Estimated by a model fitted to DFT

delafossite PtCoO2(0001) on a hexagonal Y5Ge3(0001) substrate by estimated r²SCAN+rVV10 → interfacial work of separation 5 J/m2
Im-3m W(111) on R-3m HgIn(11-20) by estimated r²SCAN+rVV10 → interfacial work of separation 2.8 J/m2
orthorhombic HfTe5(010) on a CaF2-type NiSi2(111) substrate by estimated r²SCAN+rVV10 → interfacial work of separation 0.4 J/m2
face-centered cubic Au(100) on a tetragonal Cu2ZnGeSe4(001) substrate by estimated r²SCAN+rVV10 (remark: this method failed a lab check: work of separation) → interfacial work of separation 1.1 J/m2
cubic ZrC(100) on a tetragonal BaZrN2(001) substrate by estimated r²SCAN+rVV10 (remark: this method failed a lab check: work of separation) → interfacial work of separation 0.8 J/m2
Ce(111)/SiO2(101) (α-cristobalite structure) stack by estimated r²SCAN+rVV10 (remark: this method failed a lab check: a work of adhesion's change between two substrates) → interfacial work of separation 0.6 J/m2
cubic ScSe(100) on a trigonal Tm2O2S(0001) substrate by estimated r²SCAN+rVV10 (remark: this method failed a lab check: work of separation) → interfacial work of separation 1.5 J/m2
face-centered cubic Pb(110) on a hexagonal Zr3Al3C5(0001) substrate by estimated r²SCAN+rVV10 → interfacial work of separation 1.4 J/m2
B2 YbIn(111) on a cubic TiRu(100) substrate by estimated r²SCAN+rVV10 → interfacial work of separation 3.4 J/m2
face-centered cubic Pd(110) on a cubic V3Sn(100) substrate by estimated r²SCAN+rVV10 → interfacial work of separation 4.5 J/m2
hexagonal Ti3Se4(10-10) on a cubic LaPb3(110) substrate by estimated r²SCAN+rVV10 → interfacial work of separation 1.3 J/m2
hexagonal PdTe(10-10) on a marcasite-type NiSb2(110) substrate by estimated r²SCAN+rVV10 → interfacial work of separation 1.2 J/m2
P-3m1 Ta2C(0001) on P-3m1 Mg3Sb2(0001) by estimated r²SCAN+rVV10 (remark: this method failed a lab check: work of separation) → interfacial work of separation 2.2 J/m2
cubic BaSnO3(110) on a cubic SrCl2(111) substrate by estimated r²SCAN+rVV10 → interfacial work of separation 0.9 J/m2
Pm-3m Cu3Au(110) on Cmcm ZrSi2(021) by estimated r²SCAN+rVV10 → interfacial work of separation 2.8 J/m2
tetragonal Ta3B2(111) on an orthorhombic NiGe(001) substrate by estimated r²SCAN+rVV10 → interfacial work of separation 3.8 J/m2
W(110) on NaCl(001) (rock salt structure) by estimated r²SCAN+rVV10 (remark: this method failed a lab check: a work of adhesion's change between two substrates) → interfacial work of separation 0.4 J/m2
rhombohedral PdCoO2(01-15) on a cubic ScPt3(100) substrate by estimated r²SCAN+rVV10 → interfacial work of separation 3.1 J/m2
TiSi2(001) (Cmcm) on a face-centered cubic Al(110) substrate by estimated r²SCAN+rVV10 → interfacial work of separation 1.8 J/m2
cubic LaN(100) on a rhombohedral BaSnF6(10-10) substrate by estimated r²SCAN+rVV10 → interfacial work of separation 0.7 J/m2
tetragonal Pt2Si(100) on an orthorhombic CoB(001) substrate by estimated r²SCAN+rVV10 → interfacial work of separation 3.7 J/m2
Fe2P-type Pd2Si(10-10) on a tetragonal Y2BiO2(101) substrate by estimated r²SCAN+rVV10 → interfacial work of separation 1.4 J/m2
tetragonal TiAlN2(001) [rock salt (100)] on an orthorhombic Al4CO4(010) substrate by estimated r²SCAN+rVV10 (remark: this method failed a lab check: work of separation) → interfacial work of separation 1.4 J/m2
Ca(001) on RuSi(110) (caesium chloride structure) by estimated r²SCAN+rVV10 (remark: this method has passed no lab check, and failed one on pairs that react) → interfacial work of separation 2.1 J/m2